| compound | space group | method | mean interband ε2 from 800 to 2500 nm |
|---|---|---|---|
| ZrPt2Zn | Fm-3m | ML-r2SCAN meta-GGA | 37.9 |
| Ca8Zn4Co2Cu2Sn11 | #164 | ML-r2SCAN meta-GGA | 26.4 |
| Sr2LaAgRu | #139 | ML-r2SCAN meta-GGA | 29.7 |
| Zr4Ru7Si6 | #229 | ML-r2SCAN meta-GGA | 23.3 |
| Y2InSi3 | #191 | ML-r2SCAN meta-GGA | 43.0 |
| YHf2WRe5 | C2221 | ML-r2SCAN meta-GGA | 48.8 |
| Ba6IrBi2 | #14 | ML-r2SCAN+rVV10 | 9.1 |
| RhS2 (rhodium disulphide) | #186 | ML-r2SCAN+rVV10 | 13.7 |
| Pt2As | #190 | ML-r2SCAN meta-GGA | 41.2 |
| Re4RuC3 | #187 | ML-r2SCAN meta-GGA | 17.1 |
| Cu4Ga3Ag4 | Immm | ML-r2SCAN meta-GGA | 43.0 |
| AlMn4Ir | #216 | ML-r2SCAN meta-GGA | 41.1 |